Estimated by a model fitted to DFT

Calculations on HoTl(111) on a PdTe2(0001) substrate with ML-predicted r2SCAN+rVV10 yield a separation work of 2.13 J/m².